A fitted model's guesses for possibly hypothetical materials.

Task: estimate the ML-r2SCAN+rVV10 shifted to the HSE06 gap result for B18H20O [P-1, no. 2].
Answer: Abbe number (νd) 35.9